Learned estimates of DFT results.

At the ML-r²SCAN level, Mg₁₆In₃Ga₄Sn₉ (space group P4̄m2) shows a C_abs/V of a small sphere in water (700–1350 nm) of 3.27 μm²/μm³.

According to ML-r²SCAN, YScNi2B4 (space group Pnma) has a ρλ along the most favorable axis of 17.2 ×10⁻¹⁶ Ω m².